Estimates from a network trained on simulations for known or invented materials:

BaCu4Te4 (No. 87); ML-r²SCAN; resistivity–mean free path product along the best axis 18.9 ×10⁻¹⁶ Ω m²
B42Ca7Cr16Ni6Zr (No. 71); ML-r²SCAN; resistivity–mean free path product along the best axis 25.1 ×10⁻¹⁶ Ω m²
CrSc2 (No. 139); ML-r²SCAN; resistivity–mean free path product along the best axis 19.8 ×10⁻¹⁶ Ω m²
AuIn3Mg3Rh2 (No. 189); ML-r²SCAN; resistivity–mean free path product along the best axis 14.3 ×10⁻¹⁶ Ω m²
Ag2Ba3Ca2La3 (No. 12); ML-r²SCAN; resistivity–mean free path product along the best axis 34.2 ×10⁻¹⁶ Ω m²
CaIn2La3 (No. 51); ML-r²SCAN; resistivity–mean free path product along the best axis 42.0 ×10⁻¹⁶ Ω m²
O2CdAu3 (Fmmm); ML-r²SCAN; resistivity–mean free path product along the best axis 28.9 ×10⁻¹⁶ Ω m²
GaHfRu (No. 46); ML-r²SCAN; resistivity–mean free path product along the best axis 15.2 ×10⁻¹⁶ Ω m²
Au6ZnZr2 (No. 12); ML-r²SCAN; resistivity–mean free path product along the best axis 15.9 ×10⁻¹⁶ Ω m²
YZn8 (I4/mmm); ML-r²SCAN; resistivity–mean free path product along the best axis 11.3 ×10⁻¹⁶ Ω m²
Ag3Bi2InPd13 (No. 12); ML-r²SCAN; resistivity–mean free path product along the best axis 16.7 ×10⁻¹⁶ Ω m²
LaRhZn4 (No. 65); ML-r²SCAN; resistivity–mean free path product along the best axis 12.0 ×10⁻¹⁶ Ω m²
Mg5Pd2Zn (No. 55); ML-r²SCAN; resistivity–mean free path product along the best axis 11.7 ×10⁻¹⁶ Ω m²
HfIr3La2Si4 (No. 115); ML-r²SCAN; resistivity–mean free path product along the best axis 11.5 ×10⁻¹⁶ Ω m²
HfNb6Ta5 (No. 71); ML-r²SCAN; resistivity–mean free path product along the best axis 4.89 ×10⁻¹⁶ Ω m²
InLaY6 (No. 123); ML-r²SCAN; resistivity–mean free path product along the best axis 27.8 ×10⁻¹⁶ Ω m²